| crystal | symmetry | case | functional | work function [eV] |
|---|---|---|---|---|
| ZrMo3C4 | C2/m | (31-1) surface | ML-r²SCAN | 3.74 |